Surrogate-model predictions

Within ML-predicted r2SCAN+rVV10, a hexagonal Hf(0001)/hexagonal Ho(10-10) stack is found to have a work of separation of 3.03 J/m².
Within ML-predicted r2SCAN+rVV10, an orthorhombic Ag2O3(010)/kesterite Cu2ZnSnS4(001) stack is found to have a work of separation of 2.1 J/m².
Within ML-predicted r2SCAN+rVV10, a γ′-Cu3Al(100)/rhombohedral PtTe(0001) stack is found to have a work of separation of 1.26 J/m².
a tetragonal TiGa3(112)/orthorhombic ZnSiN2(010) stack was studied in ML-predicted r2SCAN+rVV10 (remark: this method failed a lab check: work of separation), where its work of separation equals 2.23 J/m².
a hexagonal Pt2B(0001)/trigonal SrGeTeO6(0001) stack was studied in ML-predicted r2SCAN+rVV10 (remark: this method failed a lab check: work of separation), where its work of separation equals 0.71 J/m².
Within ML-predicted r2SCAN+rVV10, a cubic FeRh(111)/hexagonal LaCu2(10-11) stack is found to have a work of separation of 2.98 J/m².
a kagome CoSn(10-10)/tetragonal SnO2(110) stack was studied in ML-predicted r2SCAN+rVV10 (remark: this method failed a lab check: work of separation), where its work of separation equals 1.51 J/m².
a perovskite GdGaO3(100)/orthorhombic Si2N2O(110) stack was studied in ML-predicted r2SCAN+rVV10, where its work of separation equals 2.12 J/m².
a Pu2C3-type Y2C3(100)/cubic BaMoO3(100) stack was studied in ML-predicted r2SCAN+rVV10, where its work of separation equals 2.59 J/m².
Within ML-predicted r2SCAN+rVV10, a cubic RuAl(100)/tetragonal CoGa3(001) stack is found to have a work of separation of 5.15 J/m².
Within ML-predicted r2SCAN+rVV10, a fcc Pt(100)/CrB-type NiB(111) stack is found to have a work of separation of 4.33 J/m².
Within ML-predicted r2SCAN+rVV10, Pm-3m SrTiO3(100) on F-43m ScAuSn(100) is found to have a work of separation of 1.26 J/m².
a fcc Cu(111)/orthorhombic Ca3SiO(110) stack was studied in ML-predicted r2SCAN+rVV10 (remark: this method failed a lab check: work of separation), where its work of separation equals 1.8 J/m².
Within ML-predicted r2SCAN+rVV10, a rhombohedral Ni3C(01-12)/tetragonal Sn(101) stack is found to have a work of separation of 3.17 J/m².
Within ML-predicted r2SCAN+rVV10, Amm2 BaTiO3(100) on P63/mmc YSF(10-10) is found to have a work of separation of 0.65 J/m².
Within ML-predicted r2SCAN+rVV10, a hexagonal WC(10-10)/antifluorite Na2O(110) stack (remark: this method failed a lab check: work of separation) is found to have a work of separation of 1.33 J/m².
Sb(0001) on B2O3(01−11) (trigonal boria structure) was studied in ML-predicted r2SCAN+rVV10 (remark: this method failed a lab check: a work of adhesion's change between two substrates), where its work of separation equals 0.19 J/m².
Within ML-predicted r2SCAN+rVV10, a tetragonal MnIr(112)/fergusonite GdNbO4(110) stack (remark: this method failed a lab check: work of separation) is found to have a work of separation of 1.41 J/m².
I41/amd Sn(110) on P6/mmm TaB2(0001) was studied in ML-predicted r2SCAN+rVV10, where its work of separation equals 3.13 J/m².
Within ML-predicted r2SCAN+rVV10, Fm-3m Al(100) on R-3m NaHoS2(10-14) (remark: this method failed a lab check: work of separation) is found to have a work of separation of 0.81 J/m².
Within ML-predicted r2SCAN+rVV10, a TiSi2(111) [Fddd]/orthorhombic OsP2(010) stack (remark: this method failed a lab check: work of separation) is found to have a work of separation of 2.28 J/m².
Within ML-predicted r2SCAN+rVV10, an α-Ga(100)/trigonal BeF2(10-10) stack (remark: this method failed a lab check: work of separation) is found to have a work of separation of 0.41 J/m².
P63/mmc Hf(10-10) on Fm-3m YSe(100) was studied in ML-predicted r2SCAN+rVV10, where its work of separation equals 1.82 J/m².
a cubic YZn(100)/tetragonal TiAl(101) stack was studied in ML-predicted r2SCAN+rVV10, where its work of separation equals 2.79 J/m².
a cubic ScS(100)/CdSb-type ZnAs(001) stack was studied in ML-predicted r2SCAN+rVV10 (remark: this method failed a lab check: work of separation), where its work of separation equals 0.79 J/m².
Within ML-predicted r2SCAN+rVV10, a SiO2(101) [I-42d]/cubic SrO(100) stack is found to have a work of separation of 0.92 J/m².
the Au(001)–NaTaO3(120) interface was studied in ML-predicted r2SCAN+rVV10 (remark: this method failed a lab check: a work of adhesion's change between two substrates), where its work of separation equals 0.59 J/m².
Within ML-predicted r2SCAN+rVV10, I4/m Zr5Te4(100) on Fm-3m Ir2P(110) is found to have a work of separation of 1.68 J/m².
Within ML-predicted r2SCAN+rVV10, a trigonal Co2AlSi2(0001)/rhombohedral Ni3S2(10-11) stack is found to have a work of separation of 1.67 J/m².
Within ML-predicted r2SCAN+rVV10, a hexagonal ScB2(10-11)/rhombohedral NiBr2(0001) stack (remark: this method failed a lab check: work of separation) is found to have a work of separation of 0.54 J/m².
Within ML-predicted r2SCAN+rVV10, C2/m CuAl(11-2) on Pnma SrH2(011) (remark: this method failed a lab check: work of separation) is found to have a work of separation of 1.64 J/m².
Within ML-predicted r2SCAN+rVV10, P21/m TaSe3(001) on P63/mmc Nd(0001) is found to have a work of separation of 2.4 J/m².